Formula	Functional	Free energy of segregation to grain boundaries [eV]
Fe in Ir at 800 K	ML-r2SCAN meta-GGA	-0.15
beryllium in copper at 800 K	ML-r2SCAN meta-GGA	-0.40
selenium in aluminum at 500 K	ML-r2SCAN meta-GGA	-0.92
yttrium in aluminum at 700 K	ML-r2SCAN meta-GGA	-0.92
fluorine in cobalt at 600 K	ML-r2SCAN meta-GGA	-1.29
fluorine in aluminum at 400 K	ML-r2SCAN meta-GGA	-0.79
tantalum in aluminum at 450 K	ML-r2SCAN meta-GGA	-0.32
nitrogen in nickel at 550 K	ML-r2SCAN meta-GGA	-0.87